Formula, Space group, Case, Functional, Result
BaHgS3, Cc, -, ML-r²SCAN, mean phonon frequency 159 cm-1
Pb2La3Sb3O14, #166, 300 K, ML-r²SCAN, median lifetime (heat carriers) 7 ps
Ir4ZnLi3, #47, -, ML-r²SCAN, reflectance (650 nm) 68 %
Ge3P4, P-43m, -, ML-r²SCAN, highest longitudinal phonon frequency at gamma 384 cm-1
Ba3TbRhO6, #167, -, ML-r²SCAN, hole mass (in the ab plane) 8 m_e
Ca3Y8In2Te4P6, #12, -, ML-r²SCAN, net magnetic moment 0.00 μB/atom
Y6Ni2AgGe3Te2, C2/m, -, ML-r²SCAN, size of the spin polarisation at Fermi level 8 %
ErGaGe2MoO9, #62, -, ML-r²SCAN, Young's modulus 197 GPa
Pd2Al2O7, #227, 300 K, ML-r²SCAN, frequency below which heat is carried (50%) 82 cm-1
Cu12Si4AgMo, #129, -, ML-r²SCAN, interband ε2 (1 eV) 37
BaSrSn2Se4, P2/m, -, ML-r²SCAN+rVV10, estimated least direct gap slope with log volume 1.0 eV
Cs2NaPbBr5, Cmc21, -, ML-r²SCAN+rVV10 shifted to the HSE06 gap, birefringence at long wavelengths 0.04